Machine-learning estimates, not calculations

trigonal Ti₂O(101̄0) on top of β′-TaRu(111) | ML-predicted r²SCAN+rVV10 | work of separation: 5.01 J/m^2
orthorhombic Y₃Ge₅(001) on top of antifluorite Ir₂P(100) | ML-predicted r²SCAN+rVV10 | work of separation: 5.41 J/m^2
P21/c Co2Al9(001) on Fm-3m Ca(100) | ML-predicted r²SCAN+rVV10 | work of separation: 1.88 J/m^2
P21/c LaTaO4(100) on Pnma NaMgF3(001) | ML-predicted r²SCAN+rVV10 | work of separation: 0.9 J/m^2
rhombohedral Ni₃S₂(101̄1) on top of cubic LaRh₂(111) | ML-predicted r²SCAN+rVV10 | work of separation: 2.33 J/m^2
CsCl-type LiTl(110) on top of trigonal TiTe₂(0001) | ML-predicted r²SCAN+rVV10 | work of separation: 0.81 J/m^2
orthorhombic Nb₅B₆(010) on top of orthorhombic ScAlN₂(010) [wurtzite (10-10)] | ML-predicted r²SCAN+rVV10 (remark: this method failed a lab check: work of separation) | work of separation: 2.59 J/m^2
orthorhombic LiC(112) on top of cubic AlAs(110) | ML-predicted r²SCAN+rVV10 | work of separation: 1.34 J/m^2
α-SrTa₂O₆(100) on top of cubic SrTiO₃(100) | ML-predicted r²SCAN+rVV10 | work of separation: 1.36 J/m^2
rhombohedral Ni₃S₂(101̄1) on top of tetragonal BaNb₇O₉(001) | ML-predicted r²SCAN+rVV10 | work of separation: 1.32 J/m^2
P6/mmm ThNi2(0001) on C2/m TaSb2(001) | ML-predicted r²SCAN+rVV10 | work of separation: 3.82 J/m^2
monoclinic Pb₂O₃(101̄) on top of orthorhombic AlO₂H(100) | ML-predicted r²SCAN+rVV10 | work of separation: 0.78 J/m^2
rhombohedral LiPb(011̄2) on top of orthorhombic PtGe₂(010) | ML-predicted r²SCAN+rVV10 | work of separation: 1.34 J/m^2
α-SrTa₂O₆(100) on top of tetragonal InGaP₂(100) [zincblende (110)] | ML-predicted r²SCAN+rVV10 | work of separation: 0.98 J/m^2
Cmcm Zr3AlN(010) on Fd-3m ZrW2(111) | ML-predicted r²SCAN+rVV10 | work of separation: 4.71 J/m^2
cubic Cu₃Au(110) on top of D88 Ti₅Si₃(101̄0) | ML-predicted r²SCAN+rVV10 | work of separation: 3.79 J/m^2
trigonal Ta₂C(011̄1) on top of orthorhombic FeSe₂(101) | ML-predicted r²SCAN+rVV10 (remark: this method failed a lab check: work of separation) | work of separation: 2.35 J/m^2
R-3m Ba2NF(01-12) on Cmcm CaSO4(100) | ML-predicted r²SCAN+rVV10 | work of separation: 0.44 J/m^2
AlB2-type YSi₂(101̄0) on top of monoclinic TiS₃(001) | ML-predicted r²SCAN+rVV10 (remark: this method failed a lab check: work of separation) | work of separation: 0.35 J/m^2
Pm-3m YPt3(111) on R-3 Ba2BiSbO6(0001) | ML-predicted r²SCAN+rVV10 (remark: this method failed a lab check: work of separation) | work of separation: 2 J/m^2
hexagonal SrPd₅(0001) on top of orthorhombic KAs(001) | ML-predicted r²SCAN+rVV10 (remark: this method failed a lab check: work of separation) | work of separation: 1.55 J/m^2
α-Th(100) on top of orthorhombic BaTiO₃(100) | ML-predicted r²SCAN+rVV10 (remark: this method failed a lab check: work of separation) | work of separation: 2.21 J/m^2
cubic ScS(100) on top of Ruddlesden-Popper Ba₂ZrS₄(001) | ML-predicted r²SCAN+rVV10 (remark: this method failed a lab check: work of separation) | work of separation: 0.71 J/m^2
tetragonal FeNi(101) on top of wurtz-stannite Cu₂CdSiS₄(010) | ML-predicted r²SCAN+rVV10 (remark: this method failed a lab check: work of separation) | work of separation: 1.29 J/m^2
hexagonal NbN(101̄1) on top of bcc V(100) | ML-predicted r²SCAN+rVV10 | work of separation: 4.45 J/m^2
η′-Cu₆Sn₅(100) on top of rhombohedral PdCoO₂(0001) | ML-predicted r²SCAN+rVV10 | work of separation: 3.67 J/m^2
orthorhombic ZrGe₂(001) on top of rhombohedral HgIn(011̄2) | ML-predicted r²SCAN+rVV10 | work of separation: 1.26 J/m^2
hexagonal NbN(101̄0) on top of tetragonal W₂B(211) | ML-predicted r²SCAN+rVV10 | work of separation: 3.24 J/m^2
fcc Ac(100) on top of cubic YP(100) | ML-predicted r²SCAN+rVV10 | work of separation: 1.47 J/m^2
Fd-3m LaRh2(111) on Pm-3m LuMg(111) | ML-predicted r²SCAN+rVV10 | work of separation: 3.5 J/m^2
hexagonal HfB₂(101̄1) on top of cubic LaTe(100) | ML-predicted r²SCAN+rVV10 | work of separation: 2.26 J/m^2
Fd-3m PrPt2(100) on Fm-3m Rh(100) | ML-predicted r²SCAN+rVV10 | work of separation: 4.19 J/m^2